Estimated by a model fitted to DFT

[surrogate HSE06] ZnO, interstitial Ar, q = 0, wurtzite: long-range migration barrier = 0.74 eV
[ML-predicted r2SCAN] fcc Au, Te_Au–V_Au complex: kinetic barrier to long-range diffusion = 0.68 eV
[estimated HSE06] GaP in F-43m, bromine migration by the interstitial mechanism, zinc-blende, charge -1: rate-limiting migration barrier = 0.95 eV
[ML-estimated r2SCAN] monoclinic ZrO2, Ru interstitial with charge +2: rate-limiting migration barrier = 3.53 eV
[surrogate r2SCAN] YOF in R-3m, interstitial Sb atoms [+5], rhombohedral: migration barrier = 3.04 eV
[estimated r2SCAN] LiTaO3 in R3c, +4 state of Hf on interstitial sites, rhombohedral: migration barrier = 3.59 eV
[ML-predicted r2SCAN] Al2O3 in C2/m, mobile interstitial Mo, q = +1, θ-phase: rate-limiting migration barrier = 0.59 eV
[ML-predicted r2SCAN] Ga2O3 in C2/m, Cd_Ga bound to a nearest-neighbour Ga vacancy carrying total charge -4, β-phase: rate-limiting migration barrier = 2.09 eV
[ML-estimated HSE06] zinc-blende ZnS, +1 state of Br_int: migration barrier = 0.69 eV
[ML-predicted r2SCAN] Hf0.5Zr0.5O2 in hafnia's polar orthorhombic form, with Hf and Zr in alternate (001) planes, interstitially diffusing Ta in the +5 charge state: kinetic barrier to long-range diffusion = 2.42 eV
[ML-estimated r2SCAN] Y2O3, S_i in charge state 0, bixbyite: kinetic barrier to long-range diffusion = 1.31 eV
[ML-estimated HSE06] GaN, +4 state of diffusing Cr interstitials, wurtzite: migration barrier = 1.76 eV